Calculated results with some random noise added

| compound | symmetry | case | functional | remark | result |
|---|---|---|---|---|---|
| alpha-Al2O3 | - | lanthanum–zinc complex (La_Al–Zn_Al) | approximate HSE06 hybrid DFT | La_Al–Zn_Al(+3) may not be converged; the host may rearrange around La_Al–Zn_Al(+3) | binding energy (positive if they attract) (Fermi level at the valence band's top) 0.12 eV |
| bixbyite In2O3 | - | gallium–titanium complex (Ga_In–Ti_In) | approximate HSE06 hybrid DFT | - | binding energy (positive if they attract) (Ga_In(+1) + Ti_In(+1) → Ga_In–Ti_In(+2)) 0.61 eV |
| antiferrodistortive SrTiO3 | - | vacancy–vacancy complex (v_Sr–v_Sr) | approximate HSE06 hybrid DFT | sensitive to the host's soft mode; the perfect host can distort, which the reference lacks; the host may rearrange around v_Sr–v_Sr(-1); the host may rearrange around v_Sr(0) | binding energy (positive if they attract) (v_Sr(-1) + v_Sr(0) → v_Sr–v_Sr(-1)) 0.57 eV |
| GaAs | - | magnesium–vacancy complex (Mg_Ga–v_Ga) | approximate HSE06 hybrid DFT | Mg_Ga–v_Ga can rearrange into a lower defect; v_Ga can rearrange into a lower defect | binding energy (positive if they attract) (Mg_Ga(-1) + v_Ga(-3) → Mg_Ga–v_Ga(-4)) -0.77 eV |
| InP | - | phosphorus–phosphorus complex (P_In–P_In) | approximate HSE06 hybrid DFT | - | binding energy (positive if they attract) (P_In(0) + P_In(0) + 2 e⁻ → P_In–P_In(-2)) 1.44 eV |
| GaN | - | aluminum–carbon complex (Al_Ga–C_Ga) | approximate HSE06 hybrid DFT | - | binding energy (positive if they attract) (between neutral defects) 0.05 eV |
| 2H-WS2 | P63/mmc | N on S's site next to O on S's site | approximate HSE06 hybrid DFT | N_S–O_S(0) has its parts in two layers | binding energy (positive if they attract) (Fermi level at the valence band's top) -0.47 eV |
| monoclinic HfO2 | P21/c | scandium–tantalum complex (Sc_Hf–Ta_Hf) | approximate HSE06 hybrid DFT | - | binding energy (positive if they attract) (between neutral defects) 4.71 eV |
| AlN | - | magnesium–zinc complex (Mg_Al–Zn_Al) | approximate HSE06 hybrid DFT | - | binding energy (positive if they attract) (Mg_Al(-1) + Zn_Al(-1) → Mg_Al–Zn_Al(-2)) -0.69 eV |
| monoclinic ZrO2 | P21/c | Sc on Zr's site next to interstitial F | approximate HSE06 hybrid DFT | Sc_Zr–F_i can rearrange into a lower defect; F_i can rearrange into a lower defect | binding energy (positive if they attract) (Fermi level at the conduction band's bottom) -0.14 eV |
| 4H-SiC | P63mc | C on Si's site next to Sc on Si's site | approximate HSE06 hybrid DFT | - | binding energy (positive if they attract) (C_Si(0) + Sc_Si(0) + h⁺ → C_Si–Sc_Si(+1)) 0.72 eV |
| α-quartz SiO2 | P3221 | fluorine–germanium complex (F_O–Ge_Si) | approximate HSE06 hybrid DFT | - | binding energy (positive if they attract) (Fermi level at mid-gap) -0.03 eV |
| hexagonal La2O3 | P-3m1 | Hf on La's site next to a vacancy of O | approximate HSE06 hybrid DFT | a level of v_O(-1) may be missing | binding energy (positive if they attract) (Hf_La(-1) + v_O(-1) → Hf_La–v_O(-2)) 0.33 eV |
| Si | - | gold–silicon complex (Au_Si–Si_i) | approximate HSE06 hybrid DFT | - | binding energy (positive if they attract) (Au_Si(-1) + Si_i(0) → Au_Si–Si_i(-1)) 2.73 eV |
| anatase TiO2 | I41/amd | Y on Ti's site next to interstitial H | approximate HSE06 hybrid DFT | - | binding energy (positive if they attract) (Y_Ti(-1) + H_i(+1) → Y_Ti–H_i(0)) 0.26 eV |
| InGaZnO4 | P2/m | vacancy–vacancy complex (v_Ga–v_O), modeled as an ordered alloy | approximate HSE06 hybrid DFT | the host may rearrange around v_Ga(0); v_Ga can rearrange into a lower defect | binding energy (positive if they attract) (between neutral defects) 4.43 eV |